Surrogate-model predictions

| Compound | Symmetry | Case | Method | Remark | Result |
|---|---|---|---|---|---|
| 4H-SiC | - | Ni diffusing interstitially, +1 charge state | ML-DFT (r2SCAN) | - | migration barrier 1.56 eV |
| monoclinic Ga2O3 | - | Se-Br pair (Se_O–Br_O) | ML-hybrid DFT (HSE06) | - | pair binding energy for Br_O^{•} + Se_O^{••••} ⇌ (Br_O–Se_O)^{•••••} (positive means attraction) -0.8 eV |
| fcc Al | - | I–vacancy pair moving on the Al sublattice | surrogate DFT (r2SCAN) | - | migration barrier 1.08 eV |
| GaSb-I | - | C-vacancy pair (C_i–V_Sb) | ML-hybrid DFT (HSE06) | shallow levels aren't counted | (-/+) level relative to the valence band maximum 0.4 eV |
| wurtzite GaN | - | N-Ca pair (N_i–Ca_Ga) | surrogate hybrid DFT (HSE06) | - | pair binding energy for Ca_Ga^{×} + N_i^{••} ⇌ (Ca_Ga–N_i)^{••} (positive means attraction) 1.92 eV |
| MgO | Fm-3m | Na-F pair (Na_i–F_i) | estimated hybrid DFT (HSE06) | shallow levels aren't counted | donor ionization energy (0/+) 5.78 eV |
| bixbyite In2O3 | - | C-Cl pair (C_i–Cl_O) | surrogate hybrid DFT (HSE06) | - | pair binding energy for Cl_O^{•} + C_i^{••} ⇌ (Cl_O–C_i)^{•••} (positive means attraction) -0.87 eV |
| c-Si | - | Si-P pair (Si_i–P_Si) | ML-hybrid DFT (HSE06) | shallow levels aren't counted | (+/3+) level relative to the valence band maximum 0.03 eV |
| InGaZnO4 | P2/m | Be-B pair (Be_Zn–B_In), ordered alloy | ML-predicted hybrid DFT (HSE06) | - | pair binding energy for B_In^{•} + Be_Zn^{•} ⇌ (B_In–Be_Zn)^{••} (positive means attraction) 0.08 eV |
| beta-Si3N4 | - | vanadium interstitial next to I replacing N | ML-estimated hybrid DFT (HSE06) | - | pair binding energy for I_N^{•} + vanadium_i^{•} ⇌ (I_N–vanadium_i)^{••} (positive means attraction) 0.59 eV |
| monoclinic ZrO2 | - | Fe-Fe pair (Fe_Zr–Fe_Zr) | ML-estimated hybrid DFT (HSE06) | - | pair binding energy for Fermi level at the host's own trapped hole's level (positive means attraction) -0.03 eV |
| zinc-blende GaAs | - | Sr-F pair (Sr_Ga–F_As) | ML-hybrid DFT (HSE06) | - | pair binding energy for Fermi level in the middle of the gap (positive means attraction) 2.01 eV |
| garnet Y3Al5O12 | - | Ta diffusing interstitially, +5 charge state | ML-estimated hybrid DFT (HSE06) | - | migration barrier 1.72 eV |
| low quartz (SiO2) | - | H-Be pair (H_i–Be_i) | ML-predicted hybrid DFT (HSE06) | - | pair binding energy for neutral defects (positive means attraction) 1.63 eV |
| θ-Al2O3 | C2/m | Cu on Al's site next to Hf on Al's site | surrogate hybrid DFT (HSE06) | shallow levels aren't counted | (-/0) level's depth below the conduction band minimum 3.48 eV |
| CuAu-I ordered In0.5Ga0.5As | - | Cl-Cl pair (Cl_i–Cl_As), ordered alloy | surrogate hybrid DFT (HSE06) | - | pair binding energy for Cl_As^{••} + Cl_i′ ⇌ (Cl_As–Cl_i)^{•} (positive means attraction) 1.33 eV |
| monoclinic HfO2 | P21/c | Si-Ag pair (Si_Hf–Ag_Hf) | ML-hybrid DFT (HSE06) | shallow levels aren't counted | acceptor ionization energy (-/0) 0.92 eV |
| 2H-WSe2 | - | Ti-Te pair (Ti_W–Te_Se) | surrogate hybrid DFT (HSE06) | shallow levels aren't counted | (2-/-) level relative to the valence band maximum 0.73 eV |
| fluorite CeO2 | - | Y-Li pair (Y_Ce–Li_Ce) | estimated hybrid DFT (HSE06) | shallow levels aren't counted | (2-/-) level relative to the valence band maximum 1.19 eV |
| hexagonal La2O3 | - | Y diffusing interstitially, +3 charge state | ML-hybrid DFT (HSE06) | - | migration barrier 1.51 eV |
| HfSiO4 | I41/amd | F on O's site next to In on Hf's site | estimated hybrid DFT (HSE06) | shallow levels aren't counted | (2-/0) level relative to the valence band maximum 5.73 eV |
| wurtzite ZnO | P63mc | Zn-Cl pair (Zn_i–Cl_i) | ML-hybrid DFT (HSE06) | shallow levels aren't counted | (+/3+) level relative to the valence band maximum 2.2 eV |
| ZnSe | F-43m | In migration by the vacancy mechanism, zinc-blende, on Zn's site, paired with a vacancy of Zn, charge -1 | ML-DFT (r2SCAN) | - | migration barrier 1.53 eV |
| zinc-blende InP | F-43m | Li-Mg pair (Li_i–Mg_In) | ML-hybrid DFT (HSE06) | - | pair binding energy for neutral defects (positive means attraction) 1.73 eV |